- lanthanum(III) selenide (Ia-3, No. 206), selenium vacancy hopping, ion charge: -2, path: the easiest: ML-HSE06 on a learned potential's paths activation energy for migration 0.94 eV
- amorphous Ta0.53Si0.29Sr0.18O1.516N0.379: ML-HSE (remark: a learned potential made the glass) predicted bandgap energy with band tails included 3.77 eV
- NiIr/Al2O3 gate stack: ML-r²SCAN (remark: a learned potential made the glass; this method failed a lab check) effective metal work function 4.65 eV
- TaS2/monolayer WSi2N4 junction: ML-r2SCAN+rVV10 with HSE06 band edges (remark: this method failed a lab check) electron barrier height 2.40 eV
- Ca-Pd-Fe compound Ca3Pd4Fe2 (C2/m, No. 12): ML-r²SCAN heat of formation -0.40 eV atom⁻¹
- EuHfF7 (europium hafnium fluoride) (P21/m, No. 11), (001) slab: ML-r2SCAN+rVV10 IP 9.23 eV
- chromium (P63/mmc, No. 194), barium dissolved at low concentration: ML-r2SCAN+rVV10 solution energy E_sol (elemental solute reference) 6.53 eV
- Zr4TiGe9O28 (P-1, No. 2), Al_Ti center: ML-r2SCAN with HSE06 band edges (remark: further charges may be stable) acceptor ionization energy (0/-) 1.13 eV
- ordered Ga0.2In0.8Pt3 (P4/mmm, No. 123): ML-r²SCAN predicted energy gap 0.00 eV
- NaBiSeS (R3m, No. 160): ML-r2SCAN+rVV10 isotropic average of the lattice thermal conductivity tensor at 300 K without isotopic disorder (phonon Boltzmann equation, r2SCAN meta-GGA) 1.64 W/(m K)
- film of TiRe(111) on CdCl2(0001): ML-r2SCAN+rVV10 with HSE06 band edges (remark: this method failed a lab check) electron barrier height 0.30 eV
- Hf4Nb3Zn4Mo3Pd5 (Pm, No. 6): ML-r²SCAN elastic shear modulus 62 GPa
- P in hcp Co at 600 K: ML-r²SCAN grain boundary segregation free energy -0.79 eV
- Sn in the Cu matrix (T = 600 K): ML-r²SCAN grain boundary segregation free energy -0.61 eV
- Ga2AsP(001) contacted by HfB2: ML-r2SCAN with HSE06 band edges (remark: this method failed a lab check) electron barrier height 0.86 eV
- Nb (Im-3m), dilute Ag solute: ML-r²SCAN solution energy E_sol (elemental solute reference) 0.70 eV
- amorphous Fe24Se76: ML-r²SCAN (remark: a learned potential made the glass) static dielectric constant 11.3
- CaMn2AsP (C2/m, No. 12), Cu_P center, in the growth that favours it most: ML-r2SCAN with HSE06 band edges (remark: further charges may be stable) ΔH_f (E_F = E_VBM + E_g/2) 1.85 eV
- LaRh2As2 (lanthanum rhodium arsenide) (P4/nmm, No. 129), (102) slab: ML-RPBE DFT-RPBE adsorption energy E_ads of Cl -1.50 eV
- film of Cu3Sn(100) on AgInSe2(110), fit 2: ML-r2SCAN+rVV10 with HSE06 band edges (remark: this method failed a lab check) electron barrier height -0.19 eV
- film of Nb3Sn(100) on CsAu(110): ML-r2SCAN+rVV10 with HSE06 band edges (remark: this method failed a lab check) electron barrier height 0.01 eV
- Li3Ca2PN4 (R32, No. 155): ML-HSE optical dielectric constant 4.48
- Zr2Mn3Si (zirconium manganese silicide) (P63/mmc, No. 194): ML-r2SCAN+rVV10 incompressibility 101 GPa